1. BaSrAlSbO6 (space group F-43m), (210) surface: ML-r2SCAN+rVV10 surface energy per unit area 1.61 J/m2
2. Mg8RhCu7S16(112) slab (space group I-4): ML-r2SCAN surface energy per unit area 0.61 J/m2
3. ZrLiTe2(10-12) slab (space group P-3m1): ML-r2SCAN surface energy per unit area 0.37 J/m2
4. PrInBiAs (space group P21/m), (001) surface: ML-r2SCAN+rVV10 surface energy per unit area 0.79 J/m2
5. Sm3Ga13Ni3Ag8 (space group P4/nmm), (112) surface: ML-r2SCAN surface energy per unit area 1.06 J/m2
6. CrGaCaO4(10-1) slab (space group P21/m): ML-r2SCAN surface energy per unit area 0.97 J/m2
7. Cd3Zr2Ca(110) slab (space group I4/mmm): ML-PBEsol surface energy per unit area 1.14 J/m2
8. MnTaLa2(100) slab (space group P42/n): ML-r2SCAN surface energy per unit area 0.86 J/m2
9. Al2CdSiP4(100) slab (space group I-42m): ML-r2SCAN surface energy per unit area 1.06 J/m2
10. SrCaFeTaO6 (space group P21), (001) surface: ML-r2SCAN surface energy per unit area 1.23 J/m2
11. FZr15C8N8(010) slab (space group Pm): ML-LDA surface energy per unit area 1.63 J/m2
12. As8Ba3Sn2S4 (space group P1), (001) surface: ML-r2SCAN+rVV10 surface energy per unit area 0.43 J/m2
13. Au2PtSnAl3Zr(101) slab (space group Fdd2): ML-LDA surface energy per unit area 1.43 J/m2
14. SnIn2CdAs4(110) slab (space group I-42m): ML-r2SCAN+rVV10 surface energy per unit area 0.71 J/m2
15. HfBa3Se5(100) slab (space group P-1): ML-r2SCAN surface energy per unit area 0.38 J/m2
16. Nb4TaCu15S20(101) slab (space group P-42m): ML-r2SCAN surface energy per unit area 0.59 J/m2